Estimates, from a fitted model

For each compound: ML-estimated thermal conductivity [W/(m K)]; ML-estimated bulk modulus [GPa]; ML-estimated maximum zone-centre phonon frequency [meV]
gadolinium scandium oxide (Gd₂Sc₂O₇): 2.72, 172, 85.5
Sc₂SeTe₂: 2.05, 44.3, 31.8
sodium lithium bromide (Na₀.₉₈Li₀.₀₂Br): 2.05, 20.6, 19.1
Eu₃P₄S₉: 1.54, 33.6, 61.1
Ti3Pd0.6Au0.4: 12.9, 142, 38.5
B₃EuO₁₀Sr₄: 2.45, 89, 156
Y0.1Zr0.9O1.926: 2.93, 183, 91.9
lanthanum iridium oxide (La₃Ir₅O₁₂): 4.62, 179, 80.6